Crystal, Symmetry, Case, Theory, Formation energy [eV]
Fe1 O6 Sb3, #7, "neutral point defect V_O, O-rich conditions", ML-r2SCAN+U, 3.2
Ca3EuO4 (calcium europium oxide), #166, "neutral point defect V_Eu, Eu-rich conditions", ML-DFT (r2SCAN), 2.3
CaTaN (calcium tantalum nitride), #129, "neutral point defect V_N, N-rich conditions", ML-DFT (r2SCAN), 4.2
B2 Ba1 Se6 Si1, #1, "neutral point defect V_Ba, Ba-rich conditions", ML-DFT (r2SCAN), 7.0
Ba-Pd-Au compound Ba6Pd3Au, #11, "neutral point defect V_Au, Au-rich conditions", ML-DFT (r2SCAN), 1.4
Fe4 Ge3 Nb4 Si4, #139, "neutral point defect V_Nb, Nb-rich conditions", ML-DFT (r2SCAN), 2.2
NiAlIrO6 (nickel aluminum iridium oxide), #163, "neutral point defect V_O, O-rich conditions", ML-DFT (r2SCAN), 1.6
Pt-Cr-Ir compound Pt8Cr2Ir, #12, "neutral point defect V_Pt, Pt-rich conditions", ML-DFT (r2SCAN), 1.1
B27 N25 O9 Ti3, #1, "neutral point defect V_O, O-rich conditions", ML-DFT (r2SCAN), 6.1
Hf4Co4Si7 (hafnium cobalt silicide), #139, "neutral point defect V_Co, Co-rich conditions", ML-DFT (r2SCAN), 1.9
Mg3SnS, Pm-3m, "neutral S vacancy, S-rich", ML-DFT (r2SCAN), 4.1
enargite-type Cu3PSe4, -, "neutral point defect V_Se, Se-rich conditions", ML-HSE06+D3, 1.4
Cu2(PO4)F, C2/c, "neutral O vacancy, O-rich", ML-DFT (r2SCAN), 3.6
AlSe (aluminum selenide), #194, "neutral point defect V_Se, Se-rich conditions", ML-r2SCAN+rVV10, 3.8
ordered Sn0.25Ge0.75O2, #71, "neutral point defect V_Sn, Sn-rich conditions", ML-DFT (r2SCAN), 11.5
Ir1 K1 O10 Pd1 Rb3 Te2, #2, "neutral point defect V_O, O-rich conditions", ML-DFT (r2SCAN), 2.1
Bi4Nb2O11 (bismuth niobium oxide), #2, "neutral point defect V_Nb, Nb-rich conditions", ML-DFT (r2SCAN), 13.3
KSbS2, P-1, "neutral Sb vacancy, Sb-rich", ML-r2SCAN+rVV10, 2.4
Be1 Li2 O4 Si1, #14, "neutral point defect V_O, O-rich conditions", ML-DFT (r2SCAN), 6.5
Al2 C1 N1 O1 Sc1, #166, "neutral point defect V_O, O-rich conditions", ML-DFT (r2SCAN), 6.6
Al2SSe2, I41md, "neutral Al vacancy, Al-rich", ML-DFT (r2SCAN), 4.5
Ru-Rh-Al compound RuRh3Al4, #123, "neutral point defect V_Ru, Ru-rich conditions", ML-DFT (r2SCAN), 1.9
K4Ag2Se (potassium silver selenide), #122, "neutral point defect V_Se, Se-rich conditions", ML-r2SCAN+rVV10, 4.0
Ti3Ce2P (titanium cerium phosphide), #71, "neutral point defect V_Ce, Ce-rich conditions", ML-DFT (r2SCAN), 2.3
HgCrO4 (mercury chromium oxide), #15, "neutral point defect V_Hg, Hg-rich conditions", ML-DFT (r2SCAN), 3.9
Ge2MoS4, I-42m, "neutral Ge vacancy, Ge-rich", ML-DFT (r2SCAN), 0.5
Na1 S1 Sb1, #62, "neutral point defect V_Na, Na-rich conditions", ML-DFT (r2SCAN), 2.6
Cr-Cu-Pd-Rh compound Cr3Cu2Pd18Rh, #148, "neutral point defect V_Cu, Cu-rich conditions", ML-DFT (r2SCAN), 1.3
Mg3 Mn2 Pt9 Rh2 Sc3, #65, "neutral point defect V_Rh, Rh-rich conditions", ML-DFT (r2SCAN), 1.1
Ir-Mg compound Ir3Mg8, #12, "neutral point defect V_Mg, Mg-rich conditions", ML-DFT (r2SCAN), 1.4
Ga-Cu-Hg-Au compound Ga6Cu6HgAu, #166, "neutral point defect V_Cu, Cu-rich conditions", ML-DFT (r2SCAN), 0.2
Li-Rh-Ag compound Li5RhAg2, #166, "neutral point defect V_Ag, Ag-rich conditions", ML-DFT (r2SCAN), 0.7